Estimated by a model fitted to DFT

compound; method; work of separation [J m⁻²]
Cu(110)/PdTe2(0001) junction; ML-r2SCAN+rVV10; 1.91